Surrogate-model predictions

{"formula": "HfZrO4", "sg": "Pc", "case": "Ca_Zr substitutional defect directly beside the C-on-O substitution, an ordered alloy", "xc": "ML-estimated HSE06", "binding energy (positive if they attract) (C_O(+2) + Ca_Zr(-2) → C_O–Ca_Zr(0)) [eV]": 1.18}